Estimated by a model fitted to DFT

tetragonal VNi3(101)/orthorhombic ruthenium diboride (100) junction by ML-r²SCAN+rVV10 → work of interfacial separation 4.99 J/m^2
tetragonal Nb3Si2(100)/cubic TmIn3(110) junction by ML-r²SCAN+rVV10 → work of interfacial separation 2.81 J/m^2
cubic ZrRh3(110)/tetragonal bismuth oxyselenide (112) junction by ML-r²SCAN+rVV10 (remark: this method failed a lab check: work of separation) → work of interfacial separation 2.69 J/m^2
hexagonal Zr5Al3C(0001)/orthorhombic dicobalt silicide (101) junction by ML-r²SCAN+rVV10 → work of interfacial separation 4.56 J/m^2
trigonal Ti6O(10-10)/cubic LuIr2(111) junction by ML-r²SCAN+rVV10 → work of interfacial separation 5.46 J/m^2
cubic palladium diantimonide (110)/cubic HoTl(110) junction by ML-r²SCAN+rVV10 → work of interfacial separation 2.31 J/m^2
tetragonal Ti5Se4(100)/tetragonal NbGa3(101) junction by ML-r²SCAN+rVV10 → work of interfacial separation 1.38 J/m^2
P-3m1 Ta2C(01-11) on Pm-3m TiRu(110) by ML-r²SCAN+rVV10 → work of interfacial separation 4.17 J/m^2
tetragonal titanium aluminide (101)/rhombohedral AgScO2(01-12) junction by ML-r²SCAN+rVV10 (remark: this method failed a lab check: work of separation) → work of interfacial separation 2.56 J/m^2
cubic silicon(111)/orthorhombic magnesium orthosilicate (100) junction by ML-r²SCAN+rVV10 → work of interfacial separation 1.16 J/m^2
orthorhombic AuSn4(010)/cubic PrHg(111) junction by ML-r²SCAN+rVV10 → work of interfacial separation 2.1 J/m^2
cubic Cu15Si4(100)/cubic MgAu(110) junction by ML-r²SCAN+rVV10 → work of interfacial separation 2.3 J/m^2